Within ML-r²SCAN, Ag8SeCl6 (R-3) is found to have a conduction-band effective mass of 0.28 m0.
Within ML-r²SCAN+rVV10, the (130) surface of Ca2CdBiP (Cmc21) (from the bulk band edges) is found to have an IP of 3.5 eV.